Approximate values from a learned model for known or invented materials.

Calculations on amorphous Si66C14F16N4 at 2.528 g/cm³ with ML-r²SCAN+rVV10 (remark: a learned potential made the glass) yield an E of 141 GPa.
Calculations on amorphous Zn48Zr40Si12 with ML-r2SCAN meta-GGA (remark: a learned potential made the glass; the modulus is about 15% above a fully relaxed glass's) yield an E of 105 GPa.
Calculations on a-Al2O3–ZnO (42.9 mol% Al2O3, 57.1 mol% ZnO) with ML-r²SCAN+rVV10 (remark: a learned potential made the glass) yield an E of 121 GPa.
Calculations on amorphous Lu76Hf17Si7 oxynitride with 48% N with ML-r²SCAN+rVV10 (remark: a learned potential made the glass) yield an E of 129 GPa.
With ML-r²SCAN+rVV10, we obtain for a-B2O3–TiO2–HfO2 (33.3 mol% B2O3, 42.7 mol% TiO2, 24 mol% HfO2) (remark: a learned potential made the glass) an E of 83 GPa.
Calculations on a-Si0.5Al0.37Y0.13O0.7N0.7 with ML-r²SCAN+rVV10 (remark: a learned potential made the glass) yield an E of 165 GPa.
With ML-r²SCAN+rVV10, we obtain for a-HfO2–Lu2O3–Al2O3 (68.4 mol% HfO2, 21.1 mol% Lu2O3, 10.5 mol% Al2O3) (remark: a learned potential made the glass) an E of 139 GPa.
With ML-r²SCAN+rVV10, we obtain for amorphous Ca54Hf46 oxynitride with 50% N (remark: a learned potential made the glass) an E of 97 GPa.
With ML-r²SCAN+rVV10, we obtain for amorphous As19Ge27Sb21Te33 (remark: a learned potential made the glass) an E of 29.6 GPa.
With ML-r²SCAN+rVV10, we obtain for a-Nb60Zn16Se24 (at.%) (remark: a learned potential made the glass) an E of 106 GPa.
With ML-r²SCAN+rVV10, we obtain for a-HfO2–BaO (88 mol% HfO2, 12 mol% BaO) (remark: a learned potential made the glass) an E of 125 GPa.
Calculations on amorphous Fe79Hf17Ga4 oxide with ML-r²SCAN+rVV10 (remark: a learned potential made the glass) yield an E of 111 GPa.